Machine-learning estimates, not calculations

estimated HSE06 predicts that the Si_Cu-Sn_Cu pair in cuprite (Cu2O) (remark: shallow levels aren't counted) has a ε(+1/0) referenced to the valence band edge of 1.11 eV.

ML-predicted HSE06 gives a complex of C replacing a Si atom and Ni in place of one C atom in 3C-SiC (remark: shallow levels aren't counted) a ε(+2/+1) referenced to the valence band edge of 0.56 eV.

ML-HSE06 predicts that a nearest-neighbor pair of substitutional La on the Zr sublattice and a Ba atom occupying a Zr site in baddeleyite (ZrO2) (remark: shallow levels aren't counted) has a 0/-1 level relative to the VBM of 0.89 eV.

estimated HSE06 gives an interstitial Ga atom as a nearest neighbour of a vacant N site in wurtzite GaN (remark: shallow levels aren't counted) a E(+3/+2) − E_VBM of 1.19 eV.

surrogate HSE06 predicts that an interstitial Mn atom and P occupying one O site side by side in MgO (space group Fm-3m) (remark: shallow levels aren't counted) has a transition level above valence band (+7/+6) of 0.1 eV.

ML-predicted HSE06 predicts that a single C interstitial next to one Ca atom in place of a host In atom in In0.5Ga0.5As, with In and Ga in alternate (001) planes (the real alloy is mostly random) (remark: shallow levels aren't counted) has a E(0/-1) − E_VBM of 0.59 eV.

surrogate HSE06 gives I on Si's site next to Sn on Ge's site in SiGe, ordered as zinc blende (the real alloy is random) (remark: shallow levels aren't counted) a location of ε(+3/+1) above the valence band edge of 0.25 eV.

surrogate HSE06 gives a complex of one Ti atom in place of a host Ge atom and a single P atom replacing O at nearest-neighbour separation in quartz-type GeO2 (remark: shallow levels aren't counted) a transition level above valence band (+3/+2) of 1.6 eV.

ML-estimated HSE06 gives Si on W's site next to Sn on W's site in 2H-WS2 (remark: shallow levels aren't counted) a ε(-2/-3) − E_V of 1.31 eV.

ML-predicted HSE06 gives a nearest-neighbor pair of a N_F substitution and Ga at a Ca site in fluorite CaF2 (remark: shallow levels aren't counted) a +1/0 charge-state transition energy above the VBM of 2.97 eV.

estimated HSE06 predicts that B at a site normally held by N and a single P atom replacing B on neighbouring sites in zinc-blende BN (remark: shallow levels aren't counted) has a ε(+1/0) above the valence band maximum of 2.46 eV.

surrogate HSE06 predicts that Be on the Al site next to Y at an Al site in α-Al2O3 (remark: shallow levels aren't counted) has a +2/+1 ionization level above the VBM of 0.33 eV.

surrogate HSE06 predicts that W on Hf's site next to interstitial Ni in monoclinic HfO2 (space group P21/c) (remark: shallow levels aren't counted) has a transition level above valence band (-2/-3) of 5.33 eV.

surrogate HSE06 predicts that the In_Ga-Cr_i complex in zinc-blende GaP (remark: shallow levels aren't counted) has a +2/+1 thermodynamic level (from VBM) of 0.18 eV.

surrogate HSE06 gives Ga on P's site next to Hf on In's site in ZB InP (remark: shallow levels aren't counted) a +2/+1 level relative to the VBM of 0.18 eV.

ML-estimated HSE06 predicts that a complex of one S atom in place of a host O atom and an extra Cu atom between lattice sites at nearest-neighbour separation in β-Ga2O3 (space group C2/m) (remark: shallow levels aren't counted) has a +6/+4 level, VBM-referenced of 0.72 eV.

estimated HSE06 gives a complex of iron at a hafnium site and a manganese atom occupying a hafnium site in Hf0.5Zr0.5O2 in hafnia's polar orthorhombic form, with Hf and Zr in alternate (001) planes (remark: shallow levels aren't counted) a +2/+1 level, VBM-referenced of 0.6 eV.

surrogate HSE06 gives Zr substituting for Si with one Ag atom in place of a host Hf atom as its nearest neighbour in hafnon, HfSiO4 (remark: shallow levels aren't counted) a (+1/0) level measured from the valence band maximum of 0.27 eV.

ML-predicted HSE06 gives a single Cu interstitial in the first coordination shell of substitutional Mg on the C site in cubic diamond (C) (remark: shallow levels aren't counted) a position of the +1/0 level above the VBM of 1.49 eV.

ML-predicted HSE06 gives a Nb_La substitution beside Mg in place of one La atom in hexagonal La2O3 (remark: shallow levels aren't counted) a 0/-1 thermodynamic level (from VBM) of 4.01 eV.

ML-HSE06 predicts that an O atom at an interstitial site beside a Be atom occupying a Si site in α-quartz SiO2 (remark: shallow levels aren't counted) has a +2/+1 ionization level above the VBM of 0.22 eV.

surrogate HSE06 predicts that Hf occupying one Al site in the first coordination shell of Ni on the La sublattice in rhombohedral LaAlO3 (remark: shallow levels aren't counted) has a transition level above valence band (0/-1) of 4.06 eV.

surrogate HSE06 gives a complex of a vacancy left by a missing O atom and Cd substituting for Si at nearest-neighbour separation in sinoite (Si2N2O) (remark: shallow levels aren't counted) a ε(0/-1) above the valence band maximum of 2.67 eV.

estimated HSE06 gives the 1NN complex of the V_Cd defect with one N atom in an interstitial position in zinc-blende CdTe (space group F-43m) (remark: shallow levels aren't counted) a transition level above valence band (0/-1) of 0.8 eV.